# A fitted model's guesses for materials that may not exist

Calculations on Mg2GeO4 (111) [Fd-3m] on top of CaPtF6 (01-12) [R-3] with ML-r2SCAN+rVV10 (remark: this method failed a lab check) yield an interface separation energy of 1.63 J m⁻².
With ML-r2SCAN with HSE06 band edges, we obtain for substitutional Au on the Se site in BiRhSe (P2_13) (remark: further charges may be stable) a (0/+) thermodynamic transition level above the valence band edge of 0.25 eV.